{"compound": "a-Hf₀.₇₄W₀.₁₃Si₀.₁₃Ox", "method": "ML-r²SCAN+rVV10", "remark": "a learned potential made the glass", "ΔE_f [eV per atom]": -3.3}
{"compound": "(116) VTa₂N₃ surface", "space_group": "Cmcm", "method": "ML-r²SCAN", "γ_surf [J/m2]": 2.3}